Properties predicted by machine learning for real and hypothetical materials

| Crystal | Space group | Theory | Predicted band-gap energy [eV] |
|---|---|---|---|
| ScHfYCaP4 | P2/m | ML-HSE | 0.00 |
| actinium bismuth scandium oxide (AcBi12Sc11O36) | P1 | ML-HSE | 3.78 |
| Ir2Ag4LiNaCl16 | P4mm | ML-HSE | 0.00 |
| TiKHF6 | P1 | ML-HSE | 7.04 |
| potassium hexafluorohafnate | P-31m | ML-HSE | 9.46 |
| silver rhodium selenide (Ag5RhSe4) | Immm | ML-HSE | 0.00 |
| strontium beryllium gallium sulfide (SrBeGa5S10) | P1 | ML-DD-RSH-CAM with spin-orbit coupling | 2.80 |
| In3VMg6Li6Se16 | P42/m | ML-DD-r2SCANH with spin-orbit coupling | 1.93 |
| Ga3CaKSi5S16 | P3 | ML-HSE | 3.78 |
| Al2SnGeTe3Se2 | P-1 | ML-DD-r2SCANH with spin-orbit coupling | 1.42 |
| ZrGe8Sn3Se24 | P1 | ML-G0W0 with spin-orbit coupling | 2.21 |
| NaSbN2 | Pna21 | ML-DD-RSH-CAM with spin-orbit coupling | 3.24 |
| GaSrGeH | P3m1 | ML-DD-RSH-CAM with spin-orbit coupling | 0.90 |
| zinc orthoperiodate | R-3 | ML-HSE | 2.79 |
| Ag2Y6Te3S9 | C2/m | ML-DD-r2SCANH with spin-orbit coupling | 1.29 |
| NbTlTeO6 | P312 | ML-HSE | 2.43 |
| barium calcium telluride (BaCa5Te6) | C2/m | ML-HSE | 2.26 |
| C7H4BrN3O2 | P21/c | ML-DD-r2SCANH with spin-orbit coupling | 4.20 |
| silver rubidium iodide (AgRb2I) | C2/c | ML-HSE | 1.63 |
| SrS5 | P21/m | ML-evGW0 | 3.17 |
| lithium lanthanum zirconium nitride (LiLaZr2N4) | Cmcm | ML-HSE | 0.97 |
| SnNa2Si3P6 | C2 | ML-HSE | 1.77 |
| SrGaGeO6Rh | Cc | ML-PBE0 | 4.24 |
| silver metagermanate | Cm | ML-HSE | 1.43 |
| bismuth gallium oxide (BiGaO3) | R-3 | ML-DD-r2SCANH with spin-orbit coupling | 4.82 |
| MgGe4PbBr12 | P-3m1 | ML-HSE | 3.14 |
| chromium nickel platinum selenide (CrNi4PtSe6) | P4 | ML-HSE | 0.00 |
| strontium radium oxide (SrRa2O3) | Pmmn | ML-HSE | 3.23 |
| MgB2Se4 | I-4 | ML-DD-r2SCANH with spin-orbit coupling | 3.63 |
| magnesium aluminum boride (MgAlB6) | Cmce | ML-HSE | 1.07 |
| In5As3P2H10I20F30 | P-1 | ML-HSE | 2.11 |
| neptunium ruthenium silicide (NpRuSi) | Pnma | ML-HSE | 0.00 |